Rough figures, taken from calculations and perturbed at random

Q: What does approximate hybrid DFT (HSE06) give for Ti on Al's site next to Zn on Al's site in wurtzite AlN in P63mc?
A: The (+/0) donor level below the conduction band is 4.57 eV.

Task: estimate the approximate hybrid DFT (HSE06) result for a defect pair of Al substituting for Zn and Li substituting for Zn in cubic zinc selenide.
Answer: binding energy (Fermi energy at the conduction band edge, positive if bound) 0.54 eV